Compound & Theory & Remark & Effective work function [eV] \\
\hline
Sr3Pd/ZrO2 & ML-r2SCAN & a learned potential made the glass; this method failed a lab check & 3.53 \\
BeW/ZrO2 & ML-r2SCAN & a learned potential made the glass; this method failed a lab check & 3.92 \\
crystalline WZrN2/HfO2, with 7 interfacial O atoms per nm² & ML-r2SCAN & a learned potential made the glass; this method failed a lab check & 4.56 \\
crystalline Cr3Pt on amorphous Al2O3 & ML-r2SCAN & a learned potential made the glass; this method failed a lab check & 4.54 \\
Co3Os/HfO2 & ML-r2SCAN & a learned potential made the glass; this method failed a lab check & 4.32 \\
Au3Be/ZrO2 & ML-r2SCAN & a learned potential made the glass; this method failed a lab check & 4.21 \\
BeIr/HfO2 & ML-r2SCAN & a learned potential made the glass; this method failed a lab check & 4.16 \\
Ti3Fe/Al2O3 & ML-r2SCAN & a learned potential made the glass; this method failed a lab check & 3.67 \\
Ta3Co on amorphous HfSiO4 & ML-r2SCAN & a learned potential made the glass; this method failed a lab check & 4.14 \\
largely disordered NbMo/HfO2 & ML-r2SCAN & a learned potential made the glass; this method failed a lab check & 3.85 \\
LuPt on amorphous SiO2 & ML-r2SCAN & a learned potential made the glass; this method failed a lab check & 3.51 \\
Co3W/HfSiO4 & ML-r2SCAN & a learned potential made the glass; this method failed a lab check & 4.43 \\
Ru3Ni/HfO2 & ML-r2SCAN & a learned potential made the glass; this method failed a lab check & 4.37 \\
Ru3Lu/SiO2 & ML-r2SCAN & a learned potential made the glass; this method failed a lab check & 3.73 \\
largely disordered LuZr/Al2O3 & ML-r2SCAN & a learned potential made the glass; this method failed a lab check & 3.36 \\
crystalline V3HfN4/HfSiO4, with 7 interfacial O atoms per nm² & ML-r2SCAN & a learned potential made the glass; this method failed a lab check & 5.59 \\